Estimated by a model fitted to DFT

1. cubic TbHg (111) on a c-BN (111)A substrate: surrogate r2SCAN+rVV10 (remark: this method failed a lab check: work of separation) interfacial work of separation 3.42 J m⁻²
2. tetragonal Zr2Ni (110) on a hexagonal PrBr3 (11-20) substrate: surrogate r2SCAN+rVV10 (remark: this method failed a lab check: work of separation) interfacial work of separation 1.12 J m⁻²
3. I4/mmm WSi2(001) on I4/mmm TaNi2(112): surrogate r2SCAN+rVV10 interfacial work of separation 5.21 J m⁻²
4. orthorhombic AgCuS (010) on a tetragonal AlGaAs2 (001) [zincblende (100)] substrate: surrogate r2SCAN+rVV10 interfacial work of separation 1.07 J m⁻²